# Properties predicted by machine learning for real and hypothetical materials (not first-principles results)

Q: What does ML-r2SCAN with HSE06 band edges give for the AlGaAs2(110)–Pd2B interface (remark: this method failed a lab check)?
A: The n-SBH is 0.94 eV.

Q: What does ML-r2SCAN with HSE06 band edges give for the CdZnTe2(001)–ZrGa2 interface (remark: this method failed a lab check)?
A: The n-SBH is 0.71 eV.

Q: What does ML-r2SCAN with HSE06 band edges give for TiAl on 4H-SiC(000-1) (remark: this method failed a lab check)?
A: The n-SBH is 0.87 eV.

Task: estimate the ML-r2SCAN with HSE06 band edges result for the N-terminated diamond(001)–NiSb interface (remark: this method failed a lab check).
Answer: n-SBH 3.22 eV

Q: What does ML-r2SCAN with HSE06 band edges give for CaSi on diamond(111) (remark: this method failed a lab check)?
A: The n-SBH is 3.92 eV.

Q: What does ML-r2SCAN with HSE06 band edges give for the AlN(000-1)–Nb5Te4 interface (remark: this method failed a lab check)?
A: The n-SBH is 2.86 eV.

Task: estimate the ML-r2SCAN with HSE06 band edges result for the InAlP2(110)–HfNi2Si2 interface (remark: this method failed a lab check).
Answer: n-SBH 1.03 eV

Task: estimate the ML-r2SCAN with HSE06 band edges result for ScRh3 on c-BN(110) (remark: this method failed a lab check).
Answer: n-SBH 2.96 eV